Approximate values: calculated results with some random noise added.

Within approximate r2SCAN+rVV10, the W$_{sep}$ for CaTa$_{4}$O$_{11}$(11-20) with a SrHg(110) overlayer (remark: this method failed a lab check: work of separation) comes to about 1.9 J m-2.
Method: approximate r2SCAN+rVV10; property: W$_{sep}$; structure: InSb(100) with a Ti$_{3}$AlC(100) overlayer (remark: this method failed a lab check: work of separation); value: 1.38 J m-2.
For the interface between Na(110) and LaAlO$_{3}$(10−10) (remark: this method failed a lab check: a work of adhesion's change between two substrates), the W$_{sep}$ at the approximate r2SCAN+rVV10 level of theory is 0.9 J m-2.
Method: approximate r2SCAN+rVV10; property: W$_{sep}$; structure: PdF$_{4}$(110) with a CoSi$_{2}$(111) overlayer (remark: this method failed a lab check: work of separation); value: 3.4 J m-2.
We consider cubic CdSe(110) with a DyH$_{2}$(111) overlayer (remark: this method failed a lab check: work of separation), for which the approximate r2SCAN+rVV10 W$_{sep}$ is about 1.14 J m-2.
